| Compound | Space group | Case | Theory | Site-exchange energy for two neighboring atoms [eV] |
|---|---|---|---|---|
| tetragonal barium carbide (BaC2) | I4/mcm | single C ↔ Ba site swap, charge: 0 | ML-r2SCAN | 7.48 |
| rhombohedral GaSb3Te6 | R-3m | single Ga ↔ Sb site swap, charge: 0 | ML-r²SCAN+rVV10 | 0.36 |
| tetragonal Zn3P2Se8 | P-4n2 | single P ↔ Se site swap, charge: 0 | ML-r2SCAN | 3.14 |
| hexagonal ScPtGe | P-62m | single Ge ↔ Pt site swap, charge: 0 | ML-r2SCAN | 1.56 |
| trigonal Ca3Al3AsSi2O14 | P321 | single Al ↔ Si site swap, charge: 0 | ML-r2SCAN | 1.10 |
| AgCdGaTe3 | Cm | Ag and Cd on each other's sites, charge: 0 | ML-r2SCAN | 0.04 |
| trigonal Ni3Al2Si | P-3m1 | single Al ↔ Ni site swap, charge: 0 | ML-r2SCAN | 1.49 |
| hexagonal lanthanum pentanickel (LaNi5) | P6/mmm | single La ↔ Ni site swap, charge: 0 | ML-r2SCAN | 4.37 |